Values estimated by a neural network for known or invented materials (not first-principles results):

crystal & symmetry & case & theory & remark & result \\
\hline
monolayer BiOCl supported on Ti$_3$C$_2$Cl$_2$ & - & - & ML-r2SCAN+rVV10 & - & energy per unit area to separate the interface into unrelaxed slabs 0.2 J m⁻² \\
SAu & Imma & (013)-oriented surface & ML-r2SCAN & - & F adsorption energy (r2SCAN) 0.4 eV \\
K$_4$BaBr$_6$ & Cmcm & - & ML-r2SCAN and r2SCAN+rVV10 & - & ε$_∞$ 2.7 \\
La$_2$CoGe & P6$_3$/mmc & - & ML-r2SCAN & - & elastic shear modulus 14 GPa \\
Y$_3$ScP$_4$ & R3m & (0001)-oriented surface & ML-r2SCAN+rVV10 & - & surface energy per unit area 1.4 J m⁻² \\
InAs/MgS$_{0.25}$Te$_{0.75}$ heterostructure, coherently strained to (001)-oriented InP & - & - & ML-HSE06 + spin-orbit coupling & this method failed a lab check & conduction band offset E$_c$(MgS$_{0.25}$Te$_{0.75}$) − E$_c$(InAs) 1.4 eV \\
CaSbGa$_5$ & P4/mmm & - & ML-r2SCAN & - & estimated band gap 0.0 eV \\
NiAl(110) on MoC(10−11) (tungsten carbide structure) & - & - & ML-r2SCAN+rVV10 & this method failed a lab check & ideal work of separation 3.2 J m⁻² \\